Machine-learning estimates for known or invented materials (not simulated directly):

crystal  symmetry  system  method  remark  result
β-AlGaO$_3$/β-AlIn$_{0.25}$Ga$_{0.75}$O$_3$ on β-Ga$_2$O$_3$(001)  -  -  an ML model of a dielectric-dependent hybrid + SOC  this method failed a lab check  conduction band step from β-AlGaO$_3$ to β-AlIn$_{0.25}$Ga$_{0.75}$O$_3$ -0.36 eV
C17I13ClFNO3  P-1  -  ML-r2SCAN+rVV10  -  hole eff. mass 3.21 m0
melt-quenched amorphous Al$_{0.47}$Hf$_{0.32}$Si$_{0.21}$O$_{1.765}$  -  -  ML-r2SCAN with HSE06's shift  a learned potential made the glass; this method failed a lab check  estimated Tauc band gap 5.96 eV
calcium lutetium hafnium nitride CaLu$_4$Hf$_3$N$_8$  R$\bar{3}$m  (01$\bar{1}$5)-oriented surface  ML-DFT (PBEsol)  -  vacuum work function 2.10 eV
AlGaP (Al content 12.5%)/GaAsP (P content 56.25%) on Al$_{0.75}$Ga$_{0.25}$P(001)  -  -  ML-HSE06 + SOC  this method failed a lab check  valence band step from GaAs$_{0.4375}$P$_{0.5625}$ to Al$_{0.125}$Ga$_{0.875}$P -0.41 eV
aluminum tin oxide Al$_8$SnO$_{14}$  C2/m  (40$\bar{3}$)-oriented surface  an ML model of the study of adsorption in HSE06 (starting from r2SCAN's structures)  -  adsorption energy E$_{ads}$ of OH calculated with the HSE06 hybrid functional 1.08 eV
Bi4O4Se3  Amm2  N on Se's site  an ML model of the study of a defect (r2SCAN, against HSE06's band edges)  further charges may be stable  defect formation energy (DFE) with E$_F$ at the center of the band gap, under defect-favoring growth conditions 3.35 eV
SnBaSeS  P2$_1$/c  antimony substituting for sulfur  an ML model of the study of a defect (r2SCAN+rVV10, against HSE06's band edges, with one trapped carrier's self-interaction removed)  further charges may be stable  defect formation energy (DFE) with E$_F$ at the center of the band gap, under defect-favoring growth conditions 1.09 eV